Properties predicted by machine learning for materials that may not exist (not first-principles results)

ML-r²SCAN+rVV10 gives Cs2SnTe2Se in C2/m, monoclinic (absolute temperature 300 K) an isotopically pure lattice thermal conductivity of 0.314 W/(m K).